Estimates from a network trained on simulations for possibly hypothetical materials

formula, symmetry, method, electron effective mass [m_e]
AgOs(PO₄)₂, C2/m, ML-DFT (r2SCAN), 3.7
Ge(AsO3)2, P21/c, ML-DFT (r2SCAN), 0.79